compound  method  remark  elastic modulus (E) [GPa]
glassy Lu₀.₆₅Pb₀.₂₉Si₀.₀₆OxNy (N/(N+O) = 0.5)  ML-r2SCAN+rVV10  a learned potential made the glass  86
amorphous Si41In28Fe17Zn14 oxide  ML-r2SCAN+rVV10  a learned potential made the glass  84
glassy Zn₀.₅₃Ga₀.₃₈Zr₀.₀₉O₁.₂₈  ML-r2SCAN+rVV10  a learned potential made the glass  100
glassy B₀.₄₈Al₀.₂₇Si₀.₂₅O₁.₆₂₅  ML-r2SCAN+rVV10  a learned potential made the glass  52
amorphous Zr27Se73  ML-r2SCAN+rVV10  a learned potential made the glass  32
glassy Te₀.₈Ta₀.₂O₂.₁  ML-r2SCAN+rVV10  a learned potential made the glass  54
non-crystalline B₁₈Fe₇₃P₉  ML-r2SCAN meta-GGA  a learned potential made the glass; the modulus is about 15% above a fully relaxed glass's  171
glassy Si₀.₇₁La₀.₂Mg₀.₀₉OxNy (N/(N+O) = 0.5)  ML-r2SCAN+rVV10  a learned potential made the glass  127